Output of a DFT surrogate for real and hypothetical materials (not first-principles results)

| Formula | Space group | Theory | Remark | Largest atomic moment [μB] |
|---|---|---|---|---|
| Ca1 Ni4 Tb1 | Cmmm | ML-r2SCAN | 4f moments left out | 0.25 |
| O7 Pr2 Ru1 | Pmc21 | ML-r2SCAN+rVV10 | 4f moments left out | 0.8 |
| La8 Re1 Sc2 | C2/m | ML-r2SCAN | - | 0.38 |
| Fe3 Ru8 | C2/m | ML-r2SCAN+rVV10 | - | 2.9 |
| As12 Ir9 Mn2 V6 Zn3 | P4/mmm | ML-PBEsol | - | 3.3 |
| ZrMn2Ga2 | I4/mmm | ML-r2SCAN | - | 3.6 |
| Ca30 Fe1 N32 Nb1 | P4/mmm | ML-r2SCAN+U | - | 2.5 |
| Cu8 Mg2 Mo5 Ta2 Zr6 | C2/m | ML-r2SCAN | - | 0.20 |
| Fe1 Ga4 Ti2 Zn1 | P21/m | ML-PBEsol | - | 1.0 |
| Co2 Ge1 Pu1 Si1 | Pmmn | ML-r2SCAN | - | 5 |
| GeRu2O5 | P21/c | ML-r2SCAN+rVV10 | - | 0.6 |
| Cu1 O14 S2 Te2 Y2 | P-1 | ML-r2SCAN | - | 0.7 |
| Co8Ni6Pd3Ir11 | P4/mmm | ML-r2SCAN | - | 2.2 |
| Bi1 Cr1 O1 | C2/m | ML-r2SCAN | - | 2.8 |
| Ba3 Mo1 O5 | C2/c | ML-r2SCAN | - | 0.9 |
| CuGaO(SbO4) | P21/c | ML-r2SCAN+rVV10 | - | 0.7 |